Rough figures, taken from calculations and perturbed at random

2H-tungsten disulfide, Re-vacancy pair (Re_W–Vac_W) by approximate HSE06 (remark: Re_W–v_W(-3) may not be converged; the donor level of Re_W is probably too deep; v_W(-3) may not be converged) => binding energy (positive if they attract) (Fermi level at the conduction band's bottom) 1.19 eV
cubic diamond (carbon), B-Sn pair (B_C–Sn_C) by approximate HSE06 => transition level above valence band (+1/0) 1.31 eV
alpha-Al2O3 (space group R-3c), Ga on Al's site next to interstitial H by approximate HSE06 (remark: some electrons of Ga_Al–H_i(-2) may be the host's own) => binding energy (positive if they attract) (Ga_Al(-1) + H_i(-1) → Ga_Al–H_i(-2)) 0.39 eV
ZrSiO4 (space group I41/amd), Mn migration by the interstitial mechanism, zircon-type, charge +3, unpaired electrons: 4 by approximate HSE06 => migration barrier (along [0 0 1]) 0.53 eV
zinc-blende GaAs (space group F-43m), Zn on Ga's site next to a vacancy of Ga by approximate HSE06 (remark: Zn_Ga–v_Ga can rearrange into a lower defect; v_Ga can rearrange into a lower defect) => binding energy (positive if they attract) (Zn_Ga(-1) + v_Ga(-3) → Zn_Ga–v_Ga(-4)) -0.24 eV
ordered ferroelectric HZO (space group Pc, monoclinic), Crᵢ diffusion, net charge 0, unpaired electrons: 2 by approximate r²SCAN (remark: If the spin changes on the way, to 4 unpaired electrons, the barrier in r2SCAN could be as low as 1.94 eV; If the spin changes on the way, to 4 unpaired electrons, the barrier in HSE06 could be as low as 1.79 eV) => migration barrier (along [1 0 0]) 2.53 eV
4H-silicon carbide, Sc-C pair (Sc_Si–Cᵢ) by approximate HSE06 => binding energy (positive if they attract) (Sc_Si(-1) + C_i(+1) → Sc_Si–C_i(0)) 1.02 eV
anatase (titanium dioxide), F-Mg pair (F_O–Mg_Ti) by approximate HSE06 => binding energy (positive if they attract) (between neutral defects) 2.79 eV
hcp ruthenium (space group P6₃/mmc, hexagonal), diffusion of Ru-site Sn via Ru vacancies by approximate r²SCAN => migration barrier (at least along [1 0 0]) 2.5 eV
h-boron nitride, Mg-N pair (Mg_B–N_B) by approximate HSE06 => transition level above valence band (+1/0) 1.89 eV
monoclinic IGZO (space group P2/m, monoclinic), Li-N pair (Li_Zn–N_O), ordered arrangement of the alloy atoms by approximate HSE06 => transition level above valence band (+3/-1) 1.69 eV
2H-molybdenum disulfide, C-Cl pair (C_S–Cl_S) by approximate HSE06 => transition level below conduction band (+1/0) 1.41 eV